Machine-learning estimates (not first-principles results).

NiPt2In4 (R-3m, #166) | ML-r²SCAN | shear modulus μ 31 GPa